Machine-learning estimates, not calculations

When ScPtSb(110) [F4̄3m] deposited on NaCl(110) [Fm3̄m] is calculated with surrogate r²SCAN+rVV10, the interface separation energy is 0.51 J/m². When YCo₅(101̄0) [P6/mmm] deposited on TiAl₃(112) [I4/mmm] is calculated with surrogate r²SCAN+rVV10, the interface separation energy is 4.07 J/m².